Approximate values from a learned model (not calculations).

formula & symmetry & method & unscreened intraband plasma energy [eV] \\
\hline
La-Ir-Al compound La$_{2}$Ir$_{7}$Al$_{12}$ & P$\bar{6}$ & ML-r2SCAN meta-GGA & 2.86 \\
gold copper antimonide (AuCuSb) & Cmce & ML-r2SCAN meta-GGA & 5.53 \\
Ca-Mg-Pd compound Ca$_{4}$Mg$_{3}$Pd$_{2}$ & C2/m & ML-r2SCAN meta-GGA & 3.79 \\
Y-Pt-In compound YPt$_{2}$In & P6$_{3}$/mmc & ML-r2SCAN meta-GGA & 4.78 \\
Y2Nb4Cu5Ni2Ir & P4/nmm & ML-r2SCAN meta-GGA & 3.30 \\
Mn-Fe-Co-Ni compound Mn$_{5}$FeCo$_{2}$Ni$_{4}$ & P4/mmm & ML-r2SCAN meta-GGA & 5.01 \\
magnesium germanide (Mg$_{5}$Ge$_{3}$) & P6$_{3}$/mcm & ML-r2SCAN meta-GGA & 3.13 \\
Tm3Sc8BC8 & Cmcm & ML-r2SCAN meta-GGA & 1.90 \\
Hf-Rh-Bi compound HfRh$_{2}$Bi & I4/mmm & ML-r2SCAN meta-GGA & 3.53 \\
lanthanum nickel germanide (LaNiGe) & P2$_{1}$3 & ML-r2SCAN meta-GGA & 1.92 \\
Sc$_{6}$Sb$_{2}$SSe$_{3}$ & C2/m & ML-r2SCAN meta-GGA & 2.99 \\
calcium hafnium titanium sulfide (CaHf$_{5}$TiS$_{11}$) & P312 & ML-r2SCAN meta-GGA & 2.10 \\
TiTa2Pt & P4/mmm & ML-r2SCAN meta-GGA & 4.95 \\
Ti-Al-Zn-Au compound Ti$_{2}$Al$_{7}$Zn$_{12}$Au$_{9}$ & Pm & ML-r2SCAN meta-GGA & 4.12 \\
ordered Ba$_{0.5}$Ca$_{1.5}$Pt & Pmc2$_{1}$ & ML-r2SCAN meta-GGA & 2.12 \\
Sr2Pt6Ge & Fm-3m & ML-r2SCAN meta-GGA & 3.43 \\
Zr2Co2Zn & P4/mbm & ML-r2SCAN meta-GGA & 2.89 \\
Mg-Y-Rh compound MgYRh$_{2}$ & Fm$\bar{3}$m & ML-r2SCAN meta-GGA & 5.57 \\
TiNbAu4 & P4/mmm & ML-r2SCAN meta-GGA & 5.33 \\
Au-Al-Sn compound AuAl$_{2}$Sn & Pmmm & ML-r2SCAN meta-GGA & 7.67 \\
Au$_{16}$Pd$_{3}$Cu$_{2}$CoCa$_{4}$ & Cm & ML-r2SCAN meta-GGA & 3.71 \\
gold manganese sulfide (AuMn$_{2}$S$_{4}$) & Fd$\bar{3}$m & ML-r2SCAN meta-GGA & 2.39 \\
hafnium platinum arsenide (Hf$_{7}$Pt$_{2}$As$_{2}$) & Imm2 & ML-r2SCAN meta-GGA & 3.21 \\
La-Zn-In-Pt compound La$_{2}$Zn$_{4}$InPt$_{3}$ & C2/m & ML-r2SCAN meta-GGA & 4.23 \\
lanthanum magnesium gold silicide (La$_{2}$MgAu$_{3}$Si$_{4}$) & P$\bar{4}$m2 & ML-r2SCAN meta-GGA & 3.57 \\
nickel germanide (Ni$_{5}$Ge) & P$\bar{6}$2m & ML-r2SCAN meta-GGA & 4.16 \\
Ba-Pd-Au compound BaPdAu$_{4}$ & F$\bar{4}$3m & ML-r2SCAN meta-GGA & 3.50 \\
Nb-Ru-Cu-Pt compound NbRuCuPt & I$\bar{4}$m2 & ML-r2SCAN meta-GGA & 4.91 \\
calcium lanthanum scandium antimonide (Ca$_{7}$LaSc$_{2}$Sb$_{6}$) & P2/c & ML-r2SCAN meta-GGA & 1.30 \\
ordered Sr$_{0.5}$Ca$_{1.5}$Ga & P2/m & ML-r2SCAN meta-GGA & 2.22 \\
MnAg2Au9 & P4/mmm & ML-r2SCAN meta-GGA & 6.81 \\
Ca$_{2}$Ni$_{3}$Ge$_{3}$Pt$_{2}$Au$_{4}$ & Cmmm & ML-r2SCAN meta-GGA & 4.17 \\